{"compound": "Sr3LiIn2Sb4Pd13", "space_group": "Immm, no. 71", "system": "(001) slab", "method": "ML-DFT (r2SCAN)", "γ_surf [J/m²]": 0.85}